None of the values below was calculated or measured; each is a machine-learned estimate of what the named method would yield. Some random noise has been added.

Evaluating the relaxed film-substrate work of separation for Au(001) in contact with IrO2(110) (rutile structure) across an interface containing 1.0e15 B atoms per square centimetre (remark: this method has passed no lab check, and failed one on pairs that react) with ML-estimated r2SCAN+rVV10 gives about 2.4 J/m².
For a system consisting of Pt(111) in contact with RuO2(100) (rutile structure) across an interface containing an amount of H equivalent to 0.20 ML (remark: this method has passed no lab check, and failed one on pairs that react), the ML-estimated r2SCAN+rVV10 separation energy per unit area (after relaxation, impurity kept on the side that minimizes the energy) is 1.6 J/m².
The ML-estimated r2SCAN number for the interfacial work of separation of RuAl(110) in contact with IrO2(110) (rutile structure) across an interface containing F at 10.0 atoms per nm² (remark: not checked against measurements) is about 1.1 J/m².
The entry for Pd(001) on BaO-ended cubic perovskite-type BaTiO3(001) with 5.0 atoms/nm² of Mn between them (remark: not checked against measurements) records the ML-estimated r2SCAN relaxed work of separation (cost per unit area of detaching the film, with the impurity on the more favourable face) as about 1.10 J/m².
For the Bi(0001)/MoN-ended δ-MoN-type MoN(11-20) junction incorporating 11.6 O atoms per square nanometre (remark: not checked against measurements), the impurity-modified work of separation expected from ML-estimated r2SCAN is 0.08 J/m².
For reference, the ML-estimated r2SCAN relaxed interfacial work of separation for an overlayer of Ba(110) on ThO2(111) (fluorite structure) with B at 5.8 atoms per nm² at the buried interface (remark: not checked against measurements) is 0.33 J/m².
For Ga(010)/FeSi-type CoSi(001) with 4.2 atoms/nm² of H between film and substrate (remark: this method has passed no lab check, and failed one on pairs that react), the work of adhesion (energy per area to part the interface into relaxed surfaces, leaving the impurity where the energy is lower) expected from ML-estimated r2SCAN+rVV10 is 2.1 J/m2.
As for the Pt(001)/IrO2(110) (rutile structure) interface after the addition of Cr at 10.0 atoms per nm² (remark: this method has passed no lab check, and failed one on pairs that react), the relaxed film-substrate work of separation with ML-estimated r2SCAN+rVV10 comes out at 4.7 J/m².
[ML-estimated r2SCAN] The relaxed work of separation for PbO(001) (litharge structure) covered first with C impurities at 2.1e14 cm⁻² and then with Ru(0001) (remark: not checked against measurements) is 0.48 J/m2.
For a system consisting of Cu(111) on rock salt-type LiF(110) with F impurities at 1.3e15 cm⁻² trapped beneath the film (remark: not checked against measurements), the ML-estimated r2SCAN relaxed work of separation (impurity left on the energetically preferred surface) is about 0.8 J/m².
The ML-estimated r2SCAN+rVV10 functional places the relaxed work of separation (cost per unit area of detaching the film, with the impurity on the more favourable face) for an overlayer of AgMg(110) on α-MoB-type MoB(112) with a sheet density of 2.6e14 Cl atoms per cm² at the buried interface (remark: this method has passed no lab check, and failed one on pairs that react) at 1.7 J/m2.
The ML-estimated r2SCAN functional places the relaxed work of separation (impurity left on the energetically preferred surface) for the Zn(0001)/TiSi2(001) (C49 structure) junction incorporating 4.2 H atoms per square nanometre (remark: not checked against measurements) at 1.1 J/m².
For the relaxed work of separation (impurity left on the energetically preferred surface) of YOF(0001) (rhombohedral oxyfluoride structure) covered first with F at an areal density of 10.1 nm^-2 and then with Au(111) (remark: this method failed a lab check: a work of adhesion's change between two substrates), ML-estimated r2SCAN+rVV10 yields about 1.22 J/m2.
Note on Sn(100)/ZrSiO4(100) (zircon structure) with a sheet density of 1.1e15 Cl atoms per cm² between film and substrate (remark: this method failed a lab check: a work of adhesion's change between two substrates): relaxed separation energy per unit area with ML-estimated r2SCAN+rVV10 is 0.5 J/m².
For a film of Pb(111) on B-ended TaB2(0001) (aluminium diboride structure) with a sheet density of 9.4e14 Cl atoms per cm² at the interface (remark: this method has passed no lab check, and failed one on pairs that react), the ML-estimated r2SCAN+rVV10 relaxed film-substrate work of separation is about 0.3 J/m2.
The ML-estimated r2SCAN+rVV10 value of the relaxed interfacial work of separation for an overlayer of Ag(111) on Al2O3(0001) (corundum structure) with H at 0.42 monolayer coverage at the buried interface (remark: this method failed a lab check: a work of adhesion's change between two substrates) is about 0.57 J/m².
Modelling Rh(111) in contact with rutile-type TiO2(101) across an interface containing Mg at a coverage of 0.20 ML (remark: this method failed a lab check: a work of adhesion's change between two substrates) with ML-estimated r2SCAN+rVV10, one finds that the relaxed separation energy per unit area is 1.5 J/m2.
